Properties predicted by machine learning for real and hypothetical materials (not simulated directly).

## amorphous Te0.63Sb0.37
ML-r2SCAN+D3 results
remark: a learned potential made the glass
ΔE_form: 0.0 eV atom⁻¹

## amorphous Te0.45Si0.37As0.18
ML-r2SCAN+D3 results
remark: a learned potential made the glass
ΔE_form: 0.0 eV atom⁻¹

## amorphous Ta0.41Si0.36Sr0.23O1.98
ML-r²SCAN results
remark: a learned potential made the glass
ΔE_form: -3.1 eV atom⁻¹

## amorphous Te0.36Si0.32Se0.32
ML-r2SCAN+D3 results
remark: a learned potential made the glass
ΔE_form: -0.2 eV atom⁻¹

## amorphous Ge94Al6 oxide
ML-r²SCAN results
remark: a learned potential made the glass
ΔE_form: -2.1 eV atom⁻¹

## amorphous Te0.58Se0.25Al0.17
ML-r2SCAN+D3 results
remark: a learned potential made the glass
ΔE_form: -0.2 eV atom⁻¹

## amorphous Al65Ge35 oxynitride with 39% N
ML-r²SCAN results
remark: a learned potential made the glass
ΔE_form: -2.0 eV atom⁻¹

## amorphous Mg0.43Al0.33Ta0.19Si0.05O1.5
ML-r²SCAN results
remark: a learned potential made the glass
ΔE_form: -3.0 eV atom⁻¹